{"formula": "FeB4 on Si(110), with segregated Y", "xc": "ML-DFT (r2SCAN)", "interface energy [J/m²]": 0.64}
{"formula": "Cr3Ge contact on O-terminated diamond(100)", "xc": "ML-DFT (r2SCAN)", "interface energy [J/m²]": -1.70}
{"formula": "TaSn2 on Ge(110)", "xc": "ML-DFT (r2SCAN)", "interface energy [J/m²]": 0.84}
{"formula": "ScRh contact on Si(111), with segregated Au", "xc": "ML-DFT (r2SCAN)", "interface energy [J/m²]": 0.23}
{"formula": "La2Ni3 contact on BeTe(001)", "xc": "ML-DFT (r2SCAN)", "interface energy [J/m²]": -1.25}
{"formula": "W5Si3 on ZnO(000-1)", "xc": "ML-DFT (r2SCAN)", "interface energy [J/m²]": 0.34}
{"formula": "V on GaN(000-1)", "xc": "ML-DFT (r2SCAN)", "interface energy [J/m²]": -0.64}
{"formula": "ErH2 contact on AlGaN2(10-10)", "xc": "ML-DFT (r2SCAN)", "interface energy [J/m²]": 0.57}